Sr4Co3O10 [P21/c] | ML-r2SCAN | energy of formation -2.1 eV per atom
orthorhombic Sc₃Si₅ [Fdd2] | ML-r2SCAN | energy of formation -0.6 eV per atom
tetragonal AlTiN [P4/nmm] | ML-r2SCAN | energy of formation -1.3 eV per atom
rhombohedral CaCO₃ [R3̄c] | ML-r2SCAN+rVV10 | energy of formation -2.5 eV per atom
C5H16CrN2O4 [P-1] | ML-r2SCAN+rVV10 | energy of formation -0.5 eV per atom
cubic Pt₅La₃ [P4̄3m] | ML-PBEsol | energy of formation -1.0 eV per atom
La2Mg4NiPd [Amm2] | ML-r2SCAN | energy of formation -0.4 eV per atom
monoclinic K₃USn₂Se₆ [C2/m] | ML-HSE06+D3 | energy of formation -1.1 eV per atom